Surrogate-model predictions for possibly hypothetical materials (not simulated directly).

[ML-HSE06] tetragonal Fr₃Rb₂F₅ (space group I4/mmm): predicted Eg^dir (with SOC) = 6.23 eV
[ML-r2SCAN+rVV10] orthorhombic OsOF₂ (space group Pca2₁): maximum local spin magnetic moment μ_spin within a sphere = 0.68 μB
[ML-r²SCAN] Hf3Mn3Cr8Ru5Rh2 (space group Pmmm): ρ·λ = 20.3 ×10⁻¹⁶ Ω m²
[ML-r²SCAN] trigonal Pd₂HfAsP (space group P3m1): crystallographic density Dx = 9.4 g/cm3
[ML-r²SCAN] cubic YZn (space group Pm-3m): F_vib(1000 K) = -484 meV atom⁻¹
[ML-r2SCAN+rVV10] trigonal FeB₂S₄ (space group P-3m1): minimum lattice thermal conductivity κ_min = 1.12 W m⁻¹ K⁻¹
[ML-r2SCAN+rVV10 and r2SCAN] K2LaYS4 (space group P2/c): ΣI_IR = 3003 km/mol
[ML-r²SCAN] orthorhombic Dy₃Al₈ (space group Immm): ε2 at 1.25 eV excluding the intraband (Drude) term = 31.3
[ML-PBEsol] Ni4FeGa (space group C2/m): μ_0M_s = 0.625 T
[ML-r2SCAN+rVV10 shifted to the HSE06 gap] HfBeTl2Hg2Cl12 (space group P1): ideal solar cell efficiency η (thickness L = 0.5 μm, direct absorption) = 0.0 %
[ML-r2SCAN+U] SnV3(PO4)6 (space group P1): longitudinal wave velocity = 6.24 km s⁻¹
[ML-r²SCAN] cubic ScHfNiRu (space group F-43m): ε2 at 1.25 eV excluding the intraband (Drude) term = 18.9